Surrogate-model predictions

face-centered cubic Ni (111)/tetragonal Hf2Si (211) by surrogate r2SCAN+rVV10 → work per unit area to separate the interface into two free surfaces 4.4 J m-2
monoclinic Cu6Sn5 (100)/cubic YZn (110) by surrogate r2SCAN+rVV10 → work per unit area to separate the interface into two free surfaces 2.4 J m-2